Estimates, from a fitted model

# ML-estimated electrical resistivity [μΩ·cm]; ML-estimated thermal conductivity [W/(m K)]; ML-estimated volume per atom [Å³]; ML-estimated bulk modulus [GPa]
IrPdO2 = 11.3, 90, 12.11, 220
Zn36Ge5Ni8 = 18.8, 40.1, 14.34, 99
Dy0.95Er0.05Ni2B2C = 46.6, 23.4, 10.88, 187
Ce0.9Pr0.1VSb3 = 144, 2.01, 24.6, 80
PrMnGe3 = 141, 6.3, 18.99, 81
Y4SbTe4 = 80, 1.50, 31.7, 45.9
CaTaO3 = 36.7, 19.8, 12.13, 178
Ir2Rh8Se = 18.0, 44.8, 14.28, 256
Zn0.9Ga0.1Pd1.75Sb = 38.1, 20.6, 16.85, 115
SrIr2Ge2 = 32.3, 26.8, 18.74, 97
HoAl2In = 15.7, 49.8, 20.6, 73
Ti3Pb = 126, 5.9, 18.38, 105
EuP2Os2 = 112, 12.1, 17.57, 82